Calculated results with some random noise added

* α-Al2O3, magnesium on the aluminum site beside a hafnium atom occupying an aluminum site: approximate HSE06 binding energy (positive if they attract) (Fermi level at mid-gap) 0.74 eV
* bulk 2H-MoS2, Nb occupying one Mo site directly beside Se at a site normally held by S: approximate HSE06 binding energy (positive if they attract) (Nb_Mo(-1) + Se_S(0) → Nb_Mo–Se_S(-1)) 0.17 eV
* β-Ga2O3, one F atom in place of a host O atom paired with the Ga monovacancy at nearest-neighbour distance: approximate HSE06 (remark: v_Ga can rearrange into a lower defect) complex binding energy, F_O(+1) + v_Ga(-3) → F_O–v_Ga(-2) 2.42 eV
* cubic BN, C on B's site next to C on B's site: approximate HSE06 binding energy, neutral complex from neutral partners 1.48 eV
* wurtzite AlN [P63mc], C_N-V_Al complex: approximate HSE06 (remark: C_N–v_Al(-4) may not be converged; C_N–v_Al can rearrange into a lower defect; v_Al can rearrange into a lower defect) binding energy (positive if they attract) (Fermi level at the conduction band's bottom) -1.63 eV
* HfO2 [Pca21], Sr on Hf's site next to a vacancy of O: approximate HSE06 neutral binding energy 7.07 eV
* wurtzite GaN, Mg on Ga's site next to a vacancy of Ga: approximate HSE06 (remark: Mg_Ga–v_Ga(+2) can rearrange into a lower defect; the host may rearrange around Mg_Ga–v_Ga(+2); Mg_Ga–v_Ga can rearrange into a lower defect) binding energy of the +2 complex 1.64 eV
* cubic GaAs, 1NN complex of As at a site normally held by Ga with Ga substituting for As: approximate HSE06 charge-neutral pair binding energy 2.87 eV
* rutile TiO2 [P42/mnm], vacant Ti site next to a H interstitial: approximate HSE06 (remark: sensitive to the host's soft mode; the host may rearrange around v_Ti–H_i(+1); the host may rearrange around v_Ti(0)) pair binding energy (v_Ti(0) + H_i(+1) → v_Ti–H_i(+1)) 0.64 eV
* 4H-SiC, magnesium atom occupying a silicon site beside a C_Si substitution: approximate HSE06 fixed-charge binding energy (q = -2) 0.34 eV
* InGaZnO4 [P2/m], Mg_Zn substitutional defect adjacent to a single Ga atom replacing Zn, an ordered alloy: approximate HSE06 binding energy for all-neutral constituents 0 eV
* diamond, complex of substitutional boron on the carbon sublattice and substitutional sulfur on the carbon sublattice: approximate HSE06 complex binding energy for total charge +1 3.14 eV
* monoclinic ZrO2, Y at a site normally held by Zr directly beside C on the O sublattice: approximate HSE06 E_B (neutral) 3.02 eV
* zinc-blende SiGe, substitutional C on the Si sublattice next to a F interstitial, an ordered alloy: approximate HSE06 (remark: the host may rearrange around C_Si–F_i(0); C_Si(0) can rearrange into a lower defect; F_i can rearrange into a lower defect) E_B (neutral) -0.01 eV
* α-quartz SiO2, Al on Si's site next to N on O's site: approximate HSE06 binding energy (positive if they attract) (Al_Si(0) + N_O(0) → Al_Si–N_O(0)) 1.87 eV
* wurtzite ZnO, nearest-neighbor pair of S replacing an O atom and a S_O substitution: approximate HSE06 Fermi-level-dependent binding energy at the conduction band's bottom 0.23 eV
* Si-I, nearest-neighbour configuration of C at an interstitial site and Ga at a site normally held by Si: approximate HSE06 binding energy of the -1 complex 0.34 eV
* zinc-blende GaP, nearest-neighbour pair of Cd substituting for Ga and a vacant P site: approximate HSE06 (remark: v_P can rearrange into a lower defect) binding energy (positive if they attract) (between neutral defects) 2.64 eV
* β-Si3N4, Hf_Si-Si_N complex: approximate HSE06 (remark: Hf_Si–Si_N(+4) may not be converged) pair binding energy at total charge +4 3.13 eV
* c-In2O3, nearest-neighbour configuration of N occupying one O site and one Ga atom in place of a host In atom: approximate HSE06 energy released by the reaction Ga_In(0) + N_O(+3) → Ga_In–N_O(+3) 1.25 eV
* hafnon, HfSiO4, one H atom in an interstitial position in the first coordination shell of a vacant Si site: approximate HSE06 (remark: the host may rearrange around v_Si–H_i(0); v_Si can rearrange into a lower defect) binding energy of the complex formed via v_Si(-1) + H_i(+1) → v_Si–H_i(0) 3.24 eV
* rutile SnO2, Nb replacing a Sn atom next to an O vacancy: approximate HSE06 equilibrium binding energy at the conduction band's bottom -0.4 eV
* zircon (ZrSiO4), O vacancy with an empty O lattice site as its nearest neighbour: approximate HSE06 binding energy (positive if they attract) (Fermi level at mid-gap) 0.98 eV
* fluorite CaF2, Na_Ca-Y_Ca pair: approximate HSE06 pair binding energy (Na_Ca(0) + Y_Ca(+1) → Na_Ca–Y_Ca(+1)) -0.21 eV